Estimates from a network trained on simulations for materials that may not exist (not simulated directly).

Crystal  Symmetry  System  Theory  Remark  Result
CsCr2MoF10  No. 140  -  ML-r²SCAN+U  -  estimated electronic band gap 2.1 eV
a-Si0.33Mg0.32Zr0.27Ti0.08O1.004N0.451  -  -  ML-HSE  a learned potential made the glass  estimated band gap (tail states included) 3.5 eV
amorphous 57.4In2O3-26.1SnO2-9.6Al2O3-7Ga2O3 (mol%)  -  -  ML-r²SCAN+rVV10  a learned potential made the glass  gravimetric density 6.4 g/cm³
Zr3Ta/a-SiO2 interface  -  -  ML-r²SCAN  a learned potential made the glass; this method failed a lab check  effective work function of the metal on the dielectric 3.7 eV
crystalline NbTaC2 on amorphous HfO2 with 2 O/nm² between them  -  -  ML-r²SCAN  a learned potential made the glass  ideal work of separation with unrelaxed surfaces 3.5 J/m2
Fm-3m Rh2P(100) on F-43m SiC(110)  -  -  ML-r²SCAN+rVV10 with HSE06 band edges  this method failed a lab check  n-type barrier height 0.8 eV
InGe2As  No. 156  -  ML-r²SCAN, quasi-harmonic to first order  -  mean linear thermal expansion coefficient at 300 K from r2SCAN 6 ppm/°C
Ba2RhPd3As4  No. 115  -  ML-GGA-PBEsol  -  B_0 97 GPa
amorphous Te73Hf27 oxide  -  -  ML-r²SCAN+rVV10  a learned potential made the glass  formation energy per atom (E_form) -1.8 eV per atom
KErTe2(10-14) with a CdF2(111) overlayer  -  -  ML-r²SCAN+rVV10 with HSE06 band edges  4f levels left out  valence band lineup (CdF2 measured from KErTe2) -4.8 eV
BiSc/a-Al2O3 interface  -  -  ML-r²SCAN  a learned potential made the glass; this method failed a lab check  effective work function of the metal on the dielectric 3.5 eV
Na3PSe3S  No. 161  neutral Se vacancy (V_Se), selenium chemical potential at its upper limit  ML-r²SCAN+rVV10  -  formation energy 1.3 eV
Cd3ZnS4  No. 215  O substitutional on S (O_S)  ML-HSE  further charges may be stable  (0/-1) defect level above the top of the valence band 2.9 eV
amorphous 86.4GeO2-10.2B2O3-3.4Ga2O3 (mol%)  -  -  ML-r²SCAN+rVV10  a learned potential made the glass  formation energy per atom (E_form) -1.8 eV per atom
LiAg3SiTe4  No. 17  -  ML-HSEsol  -  estimated electronic band gap 1.4 eV
SrO  Fm-3m  interstitial C  an ML model of the study of a defect (r²SCAN, against HSE06's band edges, with one trapped carrier's self-interaction removed)  further charges may be stable  defect formation energy E_f (E_F at midgap, most favorable chemical potentials) 4.7 eV
BaSn2GeS4  No. 121  -  ML-r²SCAN  -  CBM effective mass 0.4 m_e
vanadium in tantalum at 650 K  -  -  ML-r²SCAN  -  free energy of solute segregation to grain boundaries -0.4 eV
a-Ga0.83Si0.09Zr0.08O1.114N0.314  -  -  ML-r²SCAN with HSE06's shift  a learned potential made the glass; this method failed a lab check  estimated optical gap E_opt from Tauc extrapolation 3.4 eV
a-As19Ge15Te66  -  -  ML-r²SCAN+D3  a learned potential made the glass  estimated band gap (tail states excluded) 1.0 eV
FeRh4Pt  No. 123  neutral Rh vacancy (V_Rh), rhodium chemical potential at its upper limit  ML-r²SCAN  -  formation energy 1.6 eV
NbN on Si(110), with segregated Ti  -  -  ML-r²SCAN with HSE06 band edges  this method failed a lab check  n-type barrier height 0.4 eV
Cu  Fm-3m  (211) surface  ML-r²SCAN  -  WF 4.6 eV
Sc3AgAu2  No. 123  -  ML-r²SCAN  -  G 40 GPa